Surrogate-model predictions for possibly hypothetical materials:

formula, functional, remark, work per unit area to separate the interface into two free surfaces [J/m²]
CaF₂(110)/InP(110), ML-r2SCAN+rVV10, this method failed a lab check, 0.6
TlAgTe(100)/KNbO₃(010), ML-r2SCAN+rVV10, this method failed a lab check, 0.4